Machine-learning estimates, not calculations

According to estimated r2SCAN+rVV10, Ca(001) on HfO2(001) (baddeleyite structure) (remark: this method failed a lab check: a work of adhesion's change between two substrates) has an interfacial cleavage energy of 1.76 J m-2.

At the estimated r2SCAN+rVV10 level, Ag(100) [Fm3̄m]/Ag₂F(101̄0) [P3̄m1] shows a work of separation (WoS) of 1.74 J m-2.

According to estimated r2SCAN+rVV10, ScNi₂(100) [Fd3̄m]/MgWO₄(010) [P2/c] (remark: this method failed a lab check: work of separation) has a work of separation (WoS) of 1.75 J m-2.

According to estimated r2SCAN+rVV10, Ho(101̄0) [P6₃/mmc]/Nb₄N₅(100) [I4/m] has a work of separation (WoS) of 3.71 J m-2.

According to estimated r2SCAN+rVV10, ScNi₂(100) [Fd3̄m]/SrSi₆N₈(100) [Imm2] (remark: this method failed a lab check: work of separation) has a work of separation (WoS) of 3.67 J m-2.

According to estimated r2SCAN+rVV10, a film of CuZn(110) on HfGeO₄(001) (scheelite type) (remark: this method failed a lab check: a work of adhesion's change between two substrates) has an interfacial cleavage energy of 0.64 J m-2.

According to estimated r2SCAN+rVV10, Fm-3m GeTe(110) on Ama2 Sr2GeSe4(010) has a work of separation (WoS) of 0.46 J m-2.

According to estimated r2SCAN+rVV10, BiInO₃(110) [Pna2₁]/CuAlO₂(011̄2) [R3̄m] has a work of separation (WoS) of 0.81 J m-2.

At the estimated r2SCAN+rVV10 level, Mo(110) on TiAl-ended Ti3AlN(001) (antiperovskite structure) (remark: this method has passed no lab check, and failed one on pairs that react) shows an interfacial cleavage energy of 3.92 J m-2.

According to estimated r2SCAN+rVV10, Na₃OCl(110) [Pm3̄m]/CsICl₂(011̄2) [R3̄m] has a work of separation (WoS) of 0.33 J m-2.

At the estimated r2SCAN+rVV10 level, a film of La(001) on TiSi₂(010) (C49 structure) (remark: this method has passed no lab check, and failed one on pairs that react) shows an interfacial cleavage energy of 2.64 J m-2.

According to estimated r2SCAN+rVV10, NiSi(111) [Pnma]/YCuS₂(100) [Pnma] (remark: this method failed a lab check: work of separation) has a work of separation (WoS) of 1.35 J m-2.

At the estimated r2SCAN+rVV10 level, TaO₂(100) [P4₂/mnm]/Nb₃Ge(111) [Pm3̄n] shows a work of separation (WoS) of 2.12 J m-2.

According to estimated r2SCAN+rVV10, TiAl(101) [P4/mmm]/ZrS₃(001) [P2₁/m] (remark: this method failed a lab check: work of separation) has a work of separation (WoS) of 1.88 J m-2.

According to estimated r2SCAN+rVV10, TiSb₂(110) [I4/mcm]/Zr₂Si(001) [I4/mcm] has a work of separation (WoS) of 2.54 J m-2.

According to estimated r2SCAN+rVV10, Cmcm NbB(010) on Pnma IrGe(001) has a work of separation (WoS) of 3.98 J m-2.